Ga4SnSb2Se (I-42m)
functional: ML-r2SCAN+rVV10
hole mass: 0.33 m_e

monoclinic Ra2Cu(PO4)2 (C2/m)
functional: ML-DFT-r2SCAN
hole mass: 9.8 m_e

tetragonal Ca2YO3Cl (P4/nmm)
functional: ML-r2SCAN+U
hole mass: 2.12 m_e

triclinic CaBeGe2Se4 (P1)
functional: ML-DFT-r2SCAN
hole mass: 0.51 m_e

monoclinic zinc aluminum fluoride ZnAlF5 (C2/c)
functional: ML-r2SCAN+U
hole mass: 4.6 m_e

Na3Mg2NbO6 (C2/m)
functional: ML-DFT-r2SCAN
hole mass: 3.3 m_e

orthorhombic thallium manganese scandium selenide TlMnScSe3 (Cmcm)
functional: ML-DFT-r2SCAN
hole mass: 1.08 m_e

rhombohedral thallium titanium fluoride Tl3TiF7 (R3m)
functional: ML-DFT-r2SCAN
hole mass: 1.97 m_e

SrGa4Te7 (Pmn21)
functional: ML-r2SCAN+rVV10
hole mass: 0.86 m_e

tetragonal Mg2TeSe (P-4m2)
functional: ML-r2SCAN+rVV10, averaged at 300 K
mean hole mass: 0.95 mₑ

monoclinic BiMnTe2Br (C2/m)
functional: ML-DFT-r2SCAN
hole mass: 0.81 m_e

orthorhombic calcium tungsten nitride Ca3WN4 (Pnma)
functional: ML-DFT-r2SCAN
hole mass: 2.87 m_e

orthorhombic NaLi2MnTlNiTe4 (Pmma)
functional: ML-r2SCAN+rVV10
hole mass: 0.77 m_e

monoclinic Ba4Fe2IBrO12 (P21/c)
functional: ML-DFT-r2SCAN
hole mass: 3.3 m_e

AcBi3S6 (P21/m)
functional: ML-r2SCAN+rVV10
hole mass: 1.44 m_e

Mg2H2Te (I4/mmm)
functional: ML-DFT-r2SCAN
hole mass: 0.52 m_e

monoclinic silver copper aluminum oxide AgCuAl2O4 (C2/c)
functional: ML-r2SCAN+rVV10
hole mass: 2.16 m_e

monoclinic barium tin oxide Ba2Sn3O8 (P21/m)
functional: ML-DFT-r2SCAN
hole mass: 4.9 m_e

YSiTe3 (P-1)
functional: ML-r2SCAN+rVV10
hole mass: 0.94 m_e

Ba2Ho2MoO8 (P21/c)
functional: ML-DFT-r2SCAN
hole mass: 6.3 m_e

orthorhombic Ge3H11C3N5O4 (Fddd)
functional: ML-r2SCAN+rVV10
hole mass: 3.7 m_e

K2Y2TiNiS7 (P-1)
functional: ML-r2SCAN+rVV10
hole mass: 2.06 m_e

ScLuO3 (C2/c)
functional: ML-DFT-r2SCAN
hole mass: 3.4 m_e

Al6Ga4Sn5S20 (Cm)
functional: ML-DFT-r2SCAN
hole mass: 1.91 m_e

monoclinic Rb6GeSe6O (C2/m)
functional: ML-r2SCAN+rVV10
hole mass: 5.9 m_e

orthorhombic TlMnP3O9 (Pnma)
functional: ML-DFT-r2SCAN
hole mass: 27.1 m_e

CsAuSnSe3 (C2/m)
functional: ML-r2SCAN+rVV10
hole mass: 1.02 m_e

MnTi3Sb2(PO4)6 (P1)
functional: ML-r2SCAN+U
hole mass: 35 m_e

monoclinic KRuH2Br8 (P2/m)
functional: ML-r2SCAN+rVV10
hole mass: 1.73 m_e

trigonal radium cadmium tantalum oxide Ra3CdTa2O9 (P-3m1)
functional: ML-r2SCAN+U
hole mass: 1.89 m_e

tetragonal RaHCl (P4/nmm)
functional: ML-r2SCAN+rVV10
hole mass: 1.76 m_e

monoclinic thulium zinc arsenide Tm2Zn2As3 (C2/m)
functional: ML-HSE06 with spin-orbit coupling where it matters, averaged at 300 K, over all directions
mean hole mass in HSE06: 0.306 mₑ